Estimates for ideal, clean interfaces

Calculations on a monoclinic TiO(201̄)/orthorhombic PdP₂O₆(010) stack with surrogate r2SCAN+rVV10 (remark: this method failed a lab check: work of separation) yield a separation work of 1.7 J/m^2.
With surrogate r2SCAN+rVV10, we obtain for a trigonal CaCd₂P₂(0001)/hexagonal GaN(0001)B stack a separation work of 1.67 J/m^2.
With surrogate r2SCAN+rVV10, we obtain for a D0a Cu₃Al(100)/hexagonal Sr(101̄0) stack a separation work of 1.82 J/m^2.
Calculations on Cmcm YGe3(010) on Fm-3m K2SnCl6(110) with surrogate r2SCAN+rVV10 (remark: this method failed a lab check: work of separation) yield a separation work of 1.8 J/m^2.
Calculations on Fm-3m DyH2(111) on P4/mmm TaRu(101) with surrogate r2SCAN+rVV10 yield a separation work of 2.7 J/m^2.
Calculations on an orthorhombic PdSi(111)/body-centered cubic W(100) stack with surrogate r2SCAN+rVV10 yield a separation work of 4.97 J/m^2.
Calculations on P-6m2 NbN(10-11) on Pmmn Cu3Sn(021) with surrogate r2SCAN+rVV10 yield a separation work of 3.01 J/m^2.
With surrogate r2SCAN+rVV10, we obtain for a cubic FeNi₃(100)/tetragonal Zr₃GeO₈(001) stack (remark: this method failed a lab check: work of separation) a separation work of 2.26 J/m^2.
Calculations on a cubic GaAs(100)/tetragonal InGaAs₂(001) [zincblende (100)] stack with surrogate r2SCAN+rVV10 yield a separation work of 1.93 J/m^2.
Calculations on Fm-3m LaTe(100) on F-43m InSb(110) with surrogate r2SCAN+rVV10 (remark: this method failed a lab check: work of separation) yield a separation work of 0.94 J/m^2.
With surrogate r2SCAN+rVV10, we obtain for B-type pentoxide-structured Ta₂O₅(110) covered by Ba(110) (remark: this method failed a lab check: a work of adhesion's change between two substrates) an ideal work of separation (W_sep) of 1.74 J/m^2.
With surrogate r2SCAN+rVV10, we obtain for a hexagonal Ho(101̄1)/orthorhombic BeSiN₂(010) stack (remark: this method failed a lab check: work of separation) a separation work of 2.72 J/m^2.
With surrogate r2SCAN+rVV10, we obtain for a hexagonal Tm(0001)/orthorhombic Y₄C₅(010) stack a separation work of 2.99 J/m^2.
Calculations on a cubic RuAl(100)/cubic RuSi(100) stack with surrogate r2SCAN+rVV10 (remark: this method failed a lab check: work of separation) yield a separation work of 4.94 J/m^2.
With surrogate r2SCAN+rVV10, we obtain for a hexagonal Ti₂AlC(0001)/hexagonal BaAg₅(0001) stack a separation work of 3.11 J/m^2.
Calculations on P63/mmc CuS(0001) on P6/mmm YCu5(0001) with surrogate r2SCAN+rVV10 yield a separation work of 2.5 J/m^2.